Neither calculated nor measured, every value below is a machine-learned model's estimate of what the named method would find. Some random noise has been added.

We report the ML-estimated r2SCAN interface segregation energy (referenced to the dopant inside the semiconductor, negative if the best interface site attracts it) for S on the Ge sublattice at the interface that Ge(111) forms with Ir2Si (remark: an idealized interface) as -2.1 eV.
The ML-estimated r2SCAN number for the segregation energy (energy change on moving the dopant from inside the semiconductor to its most stable interface site) of the Zr/Ge(111) interface with the Sn_Ge substitutional defect (remark: an idealized interface) is about -0.19 eV.
What does ML-estimated r2SCAN give for the interface segregation energy (lowest-energy interface site minus semiconductor bulk site) of C at an interstitial site at the Ge(001) face beneath a layer of amorphous HfO2 (remark: an idealized interface; a learned potential made the glass)? -1.1 eV.
This section concerns the W_i defect at the Si(111) face beneath a layer of CaGe2 (CaSi2 type) (remark: an idealized interface), whose segregation energy (final minus initial energy as the dopant leaves the semiconductor interior for the best interface site) in ML-estimated r2SCAN is -0.96 eV.
With ML-estimated r2SCAN, the interface segregation energy (lowest-energy interface site minus semiconductor bulk site) for a substitutional Mg atom at the interface between YB2 and Si(001) (remark: an idealized interface) is about -2.7 eV.
The ML-estimated r2SCAN data give the segregation energy (negative when the best interface site is more stable than a site inside the semiconductor) for interstitial N at the junction of PdAs2 and Si(001) (remark: an idealized interface) as about -2.16 eV.
With exchange and correlation described by ML-estimated r2SCAN, the segregation energy for an extra Mo atom between lattice sites at the interface of Si(110) with an overlayer of LaSn3 (remark: an idealized interface) is -1.78 eV.
Going by ML-estimated r2SCAN, the bulk-to-interface segregation energy for an interface between Cr3Ga and Si(111) containing Bi substituting for Si (remark: an idealized interface) should be -0.8 eV.
